compound	space group	method	ε″ (interband, 3 eV)
orthorhombic Zn$_5$La$_6$Ge	Cmmm	ML-DFT (r2SCAN)	9.5
tetragonal Cu$_2$Ni$_9$Al	P4/mmm	ML-DFT (r2SCAN)	9.8
Sr3Mg3PdGe2	P-62m	ML-DFT (r2SCAN)	10.5
CuLa5In4	P4/mmm	ML-DFT (r2SCAN)	9.3
monoclinic WPt$_3$Ir$_7$Ti$_6$Sc$_3$	P2$_1$/m	ML-DFT (r2SCAN)	22.2
monoclinic Au$_4$Rh$_2$Co$_4$AlLa$_5$	P2/c	ML-DFT (r2SCAN)	13.0
rhombohedral Sn$_{10}$Ni$_4$Zn$_{13}$Er$_2$	R$\bar{3}$m	ML-DFT (r2SCAN)	19.3
MgZnSi	P4/nmm	ML-DFT (r2SCAN)	35.0
orthorhombic ScLa	Cmcm	ML-DFT (r2SCAN)	9.8
orthorhombic ZrIr$_4$B$_3$	Pmmm	ML-DFT (r2SCAN)	17.5
Al12Sn3Pt3Au2	Cmc21	ML-DFT (r2SCAN)	19.3
KTi6Ru6Al2Bi2	P-4m2	ML-DFT (r2SCAN)	20.7
PrRu3B2	P6/mmm	ML-DFT (r2SCAN)	16.8
Sc6NiAl2	P-62m	ML-DFT (r2SCAN)	10.9
cubic AlZn$_6$Ca$_{12}$	Im$\bar{3}$	ML-DFT (r2SCAN)	3.49
tetragonal ZrNaSb	P4/nmm	ML-DFT (r2SCAN)	11.4
monoclinic AgCuAu$_3$	P2$_1$/m	ML-DFT (r2SCAN)	6.95
orthorhombic YbSi	Cmcm	ML-DFT (r2SCAN)	13.1
cubic Cd$_{22}$Cr$_3$Y$_3$Li$_6$Na$_4$	F$\bar{4}$3m	ML-DFT (r2SCAN)	9.5
rhombohedral Al$_{15}$Ag$_2$Sr$_2$	R$\bar{3}$m	ML-DFT (r2SCAN)	13.3
tetragonal AgPt$_9$Hf$_2$	P4/mmm	ML-DFT (r2SCAN)	18.5
monoclinic IrSbTe$_4$	P2/m	ML-r2SCAN+rVV10	16.3
Gd21Ti3Zn9Rh11	P3	ML-DFT (r2SCAN)	13.5
Sr2RuAsO6	I4/m	ML-DFT (r2SCAN)	3.08